Compound	Space group	System	Method	Remark	Result
HfZr3C2	Pmn21	neutral Hf vacancy, Hf-rich	ML-r2SCAN meta-GGA	-	energy of formation 4.64 eV
I-42d AgInS2(101) on F-43m ZnS(110)	-	-	ML-r²SCAN+rVV10 with HSE06 band edges	-	VBM of AgInS$_{2}$ relative to ZnS 0.54 eV
Rh$_{2}$IrZn	P4/mmm	(311) surface plane	ML-GGA-PBEsol	-	vacuum work function 4.95 eV
Fm-3m Li2S(110) on R32 Ni3S2(10-11)	-	-	ML-r²SCAN+rVV10	this method failed a lab check	work of separation 0.81 J/m²
Zn$_{7}$Ir	Fm$\bar{3}$m	-	ML-r2SCAN meta-GGA	-	bulk modulus B$_{0}$ 125 GPa
Cr$_{2}$Cu$_{9}$Ge$_{4}$C$_{3}$	Cmcm	(110) surface plane	ML-RPBE	-	RPBE adsorption energy of H -0.22 eV
Co$_{3}$Cu$_{5}$In$_{16}$	I4/mmm	-	ML-r2SCAN meta-GGA	-	ω$_{p}$ 4.18 eV
TaAsO$_{4}$	Pnna	arsenic vacancy (V$_{As}$) diffusion, ion charge: 3, path: the easiest	ML-r²SCAN on a learned potential's paths	-	barrier height for migration 1.80 eV
SrMoN$_{3}$	P1	H$_{i}$ defect, in the growth that favours it most	ML-r²SCAN with HSE06 band edges	further charges may be stable	ΔH$_{f}$ (E$_{F}$ = E$_{VBM}$ + E$_{g}$/2) 0.29 eV
La$_{8}$Sc$_{3}$SiGe$_{3}$Au	Amm2	-	ML-r²SCAN+rVV10	-	modulus of rigidity 27.9 GPa
Si$_{1-x}$Ge$_{x}$ (x = 0.5)/Al$_{x}$Ga$_{1-x}$As (x = 0.875), strained to GaAs (110)	-	-	ML-HSE06 + spin-orbit coupling	this method failed a lab check	VBM of Si$_{0.5}$Ge$_{0.5}$ relative to Al$_{0.875}$Ga$_{0.125}$As 0.78 eV
KTl$_{3}$(SeO$_{3}$)$_{2}$	C2/m	B$_{O}$ defect	an ML model of the study of a defect (r²SCAN, against HSE06's band edges, with one trapped carrier's self-interaction removed)	further charges may be stable	E$_{form}$ (mid-gap Fermi level, growth conditions favoring the defect) 5.37 eV